In place of calculations or measurements, all entries below give a machine-learned model's estimate of what the named method would yield. Some random noise has been added.

The ML-DFT (r2SCAN) functional places the segregation energy per dopant atom for Sb substituting for Si where PdGe (MnP type) meets Si(001) (remark: an idealized interface) at -0.89 eV.
The entry for Cl at an interstitial site at the buried interface of TiGe2 (C54)-covered Si(111) (remark: an idealized interface) records the ML-DFT (r2SCAN) segregation energy (best interface site versus semiconductor bulk, negative values favour pile-up) as -1.9 eV.
Entry for the Ti_i defect at the plane of contact between Al and Si(110) (remark: an idealized interface): ML-DFT (r2SCAN) interface segregation energy (lowest-energy interface site minus semiconductor bulk site) = -2.3 eV.
ML-DFT (r2SCAN) predicts the interfacial dopant segregation energy for one Ta atom in an interstitial position at the Ta5B6/Si(110) interface (remark: an idealized interface) to be -2.11 eV.
With exchange and correlation described by ML-DFT (r2SCAN), the segregation energy (energy change on moving the dopant from inside the semiconductor to its most stable interface site) for a single Sb atom replacing Si at the interface that SiGe(001) forms with MnSi (remark: an idealized interface) is -0.8 eV.
Within the ML-DFT (r2SCAN) approximation, the interface segregation energy for the Ti interstitial in the interfacial region of VGe2/Si(111) (remark: an idealized interface) takes the value about -2.14 eV.
Density functional theory with ML-DFT (r2SCAN) puts the segregation energy (energy change on moving the dopant from inside the semiconductor to its most stable interface site) for an interface between TiPt8 and Si(110) containing the Co_i defect (remark: an idealized interface) at -1.9 eV.
The segregation energy (energy change on moving the dopant from inside the semiconductor to its most stable interface site) for the TiIr/Si(001) interface with the Ta interstitial (remark: an idealized interface), according to ML-DFT (r2SCAN), is about -2.2 eV.
ML-DFT (r2SCAN) dopant segregation energy for the Y2C/Si(001) interface with substitutional B on the Si site (remark: an idealized interface): about -1.22 eV.
ML-DFT (r2SCAN) predicts the segregation energy (final minus initial energy as the dopant leaves the semiconductor interior for the best interface site) for In occupying one Si site where a-Al0.6Ti0.4O1.7 meets Si(001) (remark: an idealized interface; a learned potential made the glass) to be -0.06 eV.
The table lists the ML-DFT (r2SCAN) best-site segregation energy (interface minus semiconductor interior) for the Sc/Ge(110) heterointerface hosting a single Ru interstitial (remark: an idealized interface) as about -3.31 eV.
